According to ML-r2SCAN+rVV10 with HSE06 band edges, a Pb (100) contact to MnTe (10$\bar{1}$2) (remark: this method failed a lab check) has an electron barrier of 0.7 eV. According to ML-r2SCAN with HSE06 band edges, YPt$_{3}$ on top of CdTe (110) (remark: this method failed a lab check) has an electron barrier of 0.1 eV. According to ML-r2SCAN meta-GGA, Sc$_{2}$Al$_{2}$InAg$_{4}$Pt in P4/mbm, no. 127 has a bulk modulus of 106 GPa. According to ML-DFT (PBEsol), Li$_{2}$Ca$_{6}$Tl in P$\bar{3}$, no. 147 has a resistivity at 300 K of 36 μΩ cm. According to ML-DFT (PBEsol), CaPd$_{4}$O$_{5}$ in I4/m, no. 87 has a formation energy of -0.9 eV per atom. According to ML-HSE06 hybrid DFT, In$_{8}$Zr$_{7}$Se$_{15}$S$_{7}$ in P3, no. 143 has an estimated band gap of 0.6 eV. According to ML-r2SCAN meta-GGA, Cr4FePdAu5 in Imma has a plasma energy in r2SCAN of 3.2 eV. According to ML-r2SCAN meta-GGA, CsAsCl$_{4}$ in P2$_{1}$, no. 4 has an estimated band gap of 3.5 eV. At the ML-r2SCAN meta-GGA level, Cd$_{5}$Ga$_{6}$SnSe$_{9}$S$_{6}$ in P31m, no. 157 shows an electronic permittivity by r2SCAN of 6.9. According to ML-r2SCAN+rVV10, Cu (110)/Sr$_{2}$In$_{2}$O$_{5}$ (100) (remark: this method failed a lab check) has a work of separation of 2.2 J/m². At the ML-r2SCAN+rVV10 level, SrLaHgTeSe2 in C2/m shows a bulk modulus of 37 GPa. At the ML-r2SCAN meta-GGA level, CoPd/amorphous HfSiO$_{4}$ (remark: a learned potential made the glass) shows a unrelaxed work of separation of 0.8 J/m². At the ML-r2SCAN+rVV10 with HSE06 band edges level, an IrTe$_{2}$ contact to MoSSe monolayer (S side down) (remark: this method failed a lab check) shows an electron barrier of 0.6 eV. According to ML-r2SCAN meta-GGA, SrBi$_{2}$NbO$_{6}$ in C2, no. 5 has a bulk modulus of 68 GPa. According to ML-r2SCAN+rVV10, 48ZnO-31HfO$_{2}$-21MgO glass (mol%) (remark: a learned potential made the glass) has a Young's modulus of 114 GPa. According to ML-r2SCAN meta-GGA, Hf$_{4}$CoLa in I422, no. 97 has an estimated band gap of 0.0 eV. According to ML-r2SCAN meta-GGA, La3Al on amorphous HfSiO4 with 2 O/nm² between them (remark: a learned potential made the glass) has a unrelaxed work of separation of 2.7 J/m². At the ML-r2SCAN meta-GGA level, Rb4La12Zr9OsO40 in P-1 shows a mean electron effective mass of 13 electron masses. According to ML-r2SCAN with HSE06 band edges, RhBi on top of diamond (111) (remark: this method failed a lab check) has an electron barrier of 4.1 eV. According to ML-r2SCAN meta-GGA, the (10-1) surface of Dy3MgThS7 in Cm has a work function of 3.4 eV. According to ML-r2SCAN+rVV10, C$_{6}$H$_{8}$CdI$_{2}$N$_{4}$ in C2/c, no. 15 has a hole mass of 3.0 m_e. At the ML-r2SCAN with HSE06's shift level, Sn$_{19}$Ga$_{12}$Te$_{69}$ glass (remark: a learned potential made the glass; this method failed a lab check) shows an estimated Tauc gap of 0.4 eV. At the ML-HSE06 hybrid DFT level, 68.4SiO$_{2}$-20.4Y$_{2}$O$_{3}$-11.2Al$_{2}$O$_{3}$ glass (mol%) (remark: a learned potential made the glass) shows an estimated gap with tail states of 5.8 eV. At the ML-r2SCAN meta-GGA level, KLiV$_{2}$Cd$_{2}$O$_{9}$ in C2, no. 5 shows a hole mass of 6 m_e. According to ML-r2SCAN meta-GGA, ScMn$_{3}$GaSi$_{2}$Te in P4$_{2}$/nnm, no. 134 has a plasma frequency of 2.3 eV. According to ML-r2SCAN+rVV10, a Pd (110) contact to WSSe monolayer (Se side down) has a unrelaxed work of separation of 1.3 J/m². According to ML-HSE06 hybrid DFT, a (100)-oriented K$_{4}$BaU$_{3}$S$_{12}$ surface in Im$\bar{3}$m, no. 229 (from the bulk band edges) has an ionization potential of 5.0 eV. At the ML model of a dielectric-dependent hybrid+SOC level, the CaSnO$_{3}$/BiScO$_{3}$ heterojunction, strained to K$_{0.5}$Na$_{0.5}$Ta$_{0.75}$Nb$_{0.25}$O$_{3}$ (001) (remark: this method failed a lab check) shows a hole barrier from the first layer into the second of -1.7 eV. According to ML-r2SCAN meta-GGA, V3Zn3C in Fd-3m has a mean linear thermal expansion at 300 K of 10 ppm/K. At the ML-r2SCAN+rVV10 level, bilayer NaSnPO3F(OH) (remark: this method failed a lab check) shows a work of separation of 0.57 J/m². According to an ML model of a dielectric-dependent hybrid+SOC, the BiScO$_{3}$/Sr$_{0.5}$Pb$_{0.5}$Sn$_{0.75}$Ge$_{0.25}$O$_{3}$ heterojunction, strained to KTaO$_{3}$ (001) (remark: this method failed a lab check) has a hole barrier from the first layer into the second of 0.3 eV. At the ML-r2SCAN meta-GGA level, the neutral V$_{\mathrm{Cd}}$ defect in Ni$_{2}$CdGeSe$_{4}$ in I$\bar{4}$2m, no. 121 (Cd-rich) shows a formation energy of 1.1 eV.